Estimates for ideal, clean interfaces

We ran ML-estimated r2SCAN+rVV10 on a film of Heusler Co₂FeSi(110) on perovskite YScO₃(100) (remark: this method failed a lab check: work of separation) and found that its interface separation energy is 2.01 J/m².

When a film of tetragonal Si₃Ge(210) [diamond structure (310)] on hexagonal SrAgP(101̄0) is calculated with ML-estimated r2SCAN+rVV10, the interface separation energy is 1.28 J/m².

When a film of cubic LaPd₃(111) on tetragonal RbAgO(101) is calculated with ML-estimated r2SCAN+rVV10 (remark: this method failed a lab check: work of separation), the interface separation energy is 1.36 J/m².

When P4/mmm Ba2Nb5O9(001) on P21/c As2Se3(010) is calculated with ML-estimated r2SCAN+rVV10 (remark: this method failed a lab check: work of separation), the interface separation energy is 0.9 J/m².

We ran ML-estimated r2SCAN+rVV10 on P4/nmm BiOI(001) on P4/nmm SrTiN2(001) and found that its interface separation energy is 0.49 J/m².

When a film of orthorhombic Sc₂Te₃(001) on tetragonal AlInAs₂(100) [zincblende (110)] is calculated with ML-estimated r2SCAN+rVV10, the interface separation energy is 1.1 J/m².

We ran ML-estimated r2SCAN+rVV10 on a film of rhombohedral RbNdO₂(0001) on hexagonal CdSe(101̄0) and found that its interface separation energy is 0.32 J/m².

When Fe(110) on MoB2(01−12) (rhombohedral MoB2 structure) is calculated with ML-estimated r2SCAN+rVV10 (remark: this method has passed no lab check, and failed one on pairs that react), the work of interfacial separation per unit area is 4.13 J/m².

When a film of rhombohedral HgIn(101̄4) on hexagonal Ti(101̄0) is calculated with ML-estimated r2SCAN+rVV10, the interface separation energy is 2.72 J/m².

We ran ML-estimated r2SCAN+rVV10 on a film of tetragonal Hf₃Si₂(100) on orthorhombic Nb₃B₄(001) and found that its interface separation energy is 4.26 J/m².

We ran ML-estimated r2SCAN+rVV10 on P42/n Nb3Si(100) on I4/mcm Fe2B(001) and found that its interface separation energy is 4.57 J/m².

When a film of hexagonal MgB₂(0001) on hexagonal Be(101̄1) is calculated with ML-estimated r2SCAN+rVV10, the interface separation energy is 4.37 J/m².

When P-6m2 LiPd(10-11) on Fd-3m Si(110) is calculated with ML-estimated r2SCAN+rVV10 (remark: this method failed a lab check: work of separation), the interface separation energy is 2.65 J/m².

When a film of cubic ZrN(100) on tetragonal TiGa₃(112) is calculated with ML-estimated r2SCAN+rVV10, the interface separation energy is 1.83 J/m².

We ran ML-estimated r2SCAN+rVV10 on a film of D03 Fe₃Al(100) on cubic LaH₂(110) and found that its interface separation energy is 1.84 J/m².

When a film of hexagonal WC(101̄0) on cubic NaBr(110) is calculated with ML-estimated r2SCAN+rVV10 (remark: this method failed a lab check: work of separation), the interface separation energy is 0.36 J/m².

We ran ML-estimated r2SCAN+rVV10 on Zn(0001) deposited on Sr-terminated SrSnO₃(010) (orthorhombic perovskite structure) (remark: this method failed a lab check: a work of adhesion's change between two substrates) and found that its work of interfacial separation per unit area is 0.91 J/m².

We ran ML-estimated r2SCAN+rVV10 on a film of rhombohedral Ti₈C₅(011̄5) on cubic GeTe(110) (remark: this method failed a lab check: work of separation) and found that its interface separation energy is 2.24 J/m².

When a film of monoclinic Nb₂Se₃(101̄) on cubic OsSi(100) is calculated with ML-estimated r2SCAN+rVV10 (remark: this method failed a lab check: work of separation), the interface separation energy is 1.58 J/m².

We ran ML-estimated r2SCAN+rVV10 on Y(0001) deposited on TiO₂(100) (rutile structure) (remark: this method failed a lab check: a work of adhesion's change between two substrates) and found that its work of interfacial separation per unit area is 2.62 J/m².

When a film of tetragonal MnIr(112) on trigonal PtSe₂(0001) is calculated with ML-estimated r2SCAN+rVV10, the interface separation energy is 1.64 J/m².

When a film of fcc Au(110) on hexagonal Ru(101̄0) is calculated with ML-estimated r2SCAN+rVV10, the interface separation energy is 3.2 J/m².

When a film of cubic LaZn(110) on trigonal Ni₂In₃(011̄1) is calculated with ML-estimated r2SCAN+rVV10, the interface separation energy is 2.13 J/m².

When a film of monoclinic SrBi₂O₄(100) on cubic SnTe(100) is calculated with ML-estimated r2SCAN+rVV10, the interface separation energy is 0.31 J/m².

When a film of TiSi₂(010) [Fddd] on orthorhombic TiSi(001) is calculated with ML-estimated r2SCAN+rVV10, the interface separation energy is 2.58 J/m².

When R-3m SrUO4(01-12) on Cmcm Ta3N5(001) is calculated with ML-estimated r2SCAN+rVV10, the interface separation energy is 1.54 J/m².

When a film of rhombohedral Ni₃S₂(101̄1) on hexagonal SrP(101̄0) is calculated with ML-estimated r2SCAN+rVV10 (remark: this method failed a lab check: work of separation), the interface separation energy is 1.46 J/m².

When a film of rhombohedral Sr₂NI(0001) on rhombohedral Al₆Ge₅(112̄0) is calculated with ML-estimated r2SCAN+rVV10, the interface separation energy is 0.54 J/m².

We ran ML-estimated r2SCAN+rVV10 on a film of δ-Ni₂Si(100) on X₁-La₂SiO₅(100) (remark: this method failed a lab check: work of separation) and found that its interface separation energy is 1.58 J/m².

We ran ML-estimated r2SCAN+rVV10 on a film of tetragonal CuAu(001) on tetragonal Mo₂B(101) and found that its interface separation energy is 4.42 J/m².

We ran ML-estimated r2SCAN+rVV10 on a film of fluorite-type HgF₂(111) on cubic GaAs(111)A and found that its interface separation energy is 2.07 J/m².

We ran ML-estimated r2SCAN+rVV10 on Mo(110) deposited on ZrO2-terminated BaZrO₃(001) (cubic perovskite structure) (remark: this method failed a lab check: a work of adhesion's change between two substrates) and found that its work of interfacial separation per unit area is 1.44 J/m².